Estimates, from a fitted model

# ML-estimated thermal conductivity [W/(cm K)]; ML-estimated formation enthalpy [eV/atom]; ML-estimated Debye temperature Θ_D [K]; ML-estimated bulk modulus [GPa]
AsPdSb (space group #216) 0.09, -0.37, 272, 117
NaSe6As 0.0079, -0.30, 166, 16.4
TiMo0.2Co0.8Sb (space group F-43m) 0.072, -0.53, 348, 130
tantalum pentaiodide 0.0069, -0.47, 99.3, 11.2
LaOLuSe2 0.018, -2.79, 240, 79
MgBiAg 0.13, -0.17, 176, 52
Yb0.04Sc0.96BO3 0.18, -3.37, 686, 169
Sn0.06Pb0.94S 0.015, -0.50, 196, 52
NaHg4P3 0.014, -0.10, 155, 42.2
ScH3 0.12, -0.52, 708, 89
BaPr2Se4 0.011, -2.25, 219, 55
Cd0.98Mg0.02Te 0.034, -0.52, 158, 41.2
BeAl1.98Cr0.02O4 0.29, -3.42, 1045, 243